# Values estimated by a neural network (not first-principles results)

Calculations on the (210) surface of O6 Ta2 Zn1 in P42/mnm (from the bulk band edges) with ML-DFT (r2SCAN) yield an ionisation energy of 7.57 eV.